ML estimates for possibly hypothetical materials (not calculations)

* amorphous 39.6Ta<sub>2</sub>O<sub>5</sub>–26.4Al<sub>2</sub>O<sub>3</sub>–22.6In<sub>2</sub>O<sub>3</sub>–11.3WO<sub>3</sub> (mol%): ML-r2SCAN+rVV10 (remark: a learned potential made the glass) mass per unit volume 6.56 g/cc
* Ta<sub>5</sub>B<sub>6</sub> on Si(111), with interfacial Pt: ML-DFT-r2SCAN areal energy density of the interface 1.05 J/m^2